Estimates for ideal, clean interfaces

Formula, Method, Remark, Separation work [J m-2]
Pm-3m CsBr(100) on Pm-3m SrZrO3(110), surrogate r2SCAN+rVV10, -, 0.61
P4/mmm FePt(100) on Fm-3m NiSi2(110), surrogate r2SCAN+rVV10, -, 3.91
Al (100)/MgIn₂S₄ (100) interface, surrogate r2SCAN+rVV10, this method failed a lab check: work of separation, 1.05
PdCoO₂ (0001)/AlTi₄N₃ (0001) interface, surrogate r2SCAN+rVV10, -, 6.43